Estimates for ideal, clean interfaces

Within ML-predicted r2SCAN+rVV10, NbB2(10-11) (P6/mmm) covered by LaNi2(110) (Fd-3m) is found to have an ideal work of separation of 3.18 J m⁻².
Within ML-predicted r2SCAN+rVV10, MnGa(001) (P4/mmm) covered by YZn(100) (Pm-3m) is found to have an ideal work of separation of 3.11 J m⁻².
Within ML-predicted r2SCAN+rVV10, Ag3PS4(010) (Pmn21) covered by Pt(110) (Fm-3m) (remark: this method failed a lab check: work of separation) is found to have an ideal work of separation of 1.82 J m⁻².
Cr(110) (Im-3m) covered by Ir2Si(100) (Pnma) was studied in ML-predicted r2SCAN+rVV10, where its ideal work of separation equals 4.75 J m⁻².
F-43m CuBr(110) on Cmc21 Sr2Nb2O7(010) was studied in ML-predicted r2SCAN+rVV10, where its ideal work of separation equals 0.53 J m⁻².
Ni3P(110) (I-4) covered by ThTe(110) (Pm-3m) was studied in ML-predicted r2SCAN+rVV10, where its ideal work of separation equals 2.43 J m⁻².
Ni3Si(100) (Pm-3m) covered by Ca(100) (Fm-3m) was studied in ML-predicted r2SCAN+rVV10, where its ideal work of separation equals 2.64 J m⁻².
ThTe(111) (Pm-3m) covered by BaMoO3(100) (Pm-3m) was studied in ML-predicted r2SCAN+rVV10, where its ideal work of separation equals 2.67 J m⁻².
Ag(111) (Fm-3m) covered by Pd(110) (Fm-3m) was studied in ML-predicted r2SCAN+rVV10, where its ideal work of separation equals 2.71 J m⁻².
Within ML-predicted r2SCAN+rVV10, MnS(100) (Fm-3m) covered by CaSb2O6(10-12) (P-31m) is found to have an ideal work of separation of 1.04 J m⁻².
V3Ge(110) (Pm-3n) covered by Pd(111) (Fm-3m) was studied in ML-predicted r2SCAN+rVV10, where its ideal work of separation equals 5.14 J m⁻².
V3B4(001) (Immm) covered by TiRu(110) (Pm-3m) was studied in ML-predicted r2SCAN+rVV10, where its ideal work of separation equals 4.96 J m⁻².
Within ML-predicted r2SCAN+rVV10, LuMg(111) (Pm-3m) covered by AuSn(10-11) (P63/mmc) is found to have an ideal work of separation of 3.23 J m⁻².
Ho2O2Se(01-11) (P-3m1) covered by YAg(100) (Pm-3m) was studied in ML-predicted r2SCAN+rVV10 (remark: this method failed a lab check: work of separation), where its ideal work of separation equals 2.18 J m⁻².
LaS(100) (Fm-3m) covered by TaB(010) (Cmcm) was studied in ML-predicted r2SCAN+rVV10, where its ideal work of separation equals 2.24 J m⁻².
Within ML-predicted r2SCAN+rVV10, Ti3AlN(110) (Pm-3m) covered by Mo5Si3(110) (I4/mcm) is found to have an ideal work of separation of 4.24 J m⁻².
InN(0001)B (P63mc) covered by CaZn2As2(0001) (P-3m1) was studied in ML-predicted r2SCAN+rVV10, where its ideal work of separation equals 2 J m⁻².
P63mc MoN(10-10) on P-6m2 NbN(10-10) was studied in ML-predicted r2SCAN+rVV10, where its ideal work of separation equals 3.41 J m⁻².
Within ML-predicted r2SCAN+rVV10, MgPSe3(0001) (R-3) covered by InVO4(010) (Cmcm) is found to have an ideal work of separation of 0.22 J m⁻².
Within ML-predicted r2SCAN+rVV10, Na2Te(110) (Fm-3m) covered by Co2Si(100) (Pnma) (remark: this method failed a lab check: work of separation) is found to have an ideal work of separation of 1.19 J m⁻².
V(100) (Im-3m) covered by Co(10-11) (P63/mmc) was studied in ML-predicted r2SCAN+rVV10, where its ideal work of separation equals 4.47 J m⁻².
Within ML-predicted r2SCAN+rVV10, GeTe(11-20) (R3m) covered by BiAlO3(11-20) (R3c) is found to have an ideal work of separation of 0.93 J m⁻².
Within ML-predicted r2SCAN+rVV10, AlInP2(100) (P-4m2) [zincblende (110)] covered by Ru(10-10) (P63/mmc) (remark: this method failed a lab check: work of separation) is found to have an ideal work of separation of 3.17 J m⁻².
Cu2HgGeS4(001) (I-42m) covered by HfRu(111) (Pm-3m) was studied in ML-predicted r2SCAN+rVV10 (remark: this method failed a lab check: work of separation), where its ideal work of separation equals 2.76 J m⁻².
Ti(10-11) (P63/mmc) covered by TbTe(100) (Fm-3m) was studied in ML-predicted r2SCAN+rVV10, where its ideal work of separation equals 2.02 J m⁻².
Within ML-predicted r2SCAN+rVV10, Fd-3m LaNi2(110) on Pm-3m NdHg(100) is found to have an ideal work of separation of 2.76 J m⁻².
Within ML-predicted r2SCAN+rVV10, FePt(101) (P4/mmm) covered by Mo2N(101) (I41/amd) is found to have an ideal work of separation of 4.22 J m⁻².
Within ML-predicted r2SCAN+rVV10, P21/m Nb2Se3(10-1) on P-3m1 SrZn2P2(0001) (remark: this method failed a lab check: work of separation) is found to have an ideal work of separation of 0.5 J m⁻².
Pd2Si(0001) (P-62m) covered by ThTe(111) (Pm-3m) was studied in ML-predicted r2SCAN+rVV10, where its ideal work of separation equals 3.03 J m⁻².
Within ML-predicted r2SCAN+rVV10, P63/mmc Ti(10-10) on Fm-3m BaTe(100) (remark: this method failed a lab check: work of separation) is found to have an ideal work of separation of 1.19 J m⁻².
Bi(0001) (R-3m) covered by ThRh3(111) (Pm-3m) was studied in ML-predicted r2SCAN+rVV10, where its ideal work of separation equals 2.26 J m⁻².
Mo2N(001) (I41/amd) covered by Hf(10-10) (P63/mmc) was studied in ML-predicted r2SCAN+rVV10, where its ideal work of separation equals 4.12 J m⁻².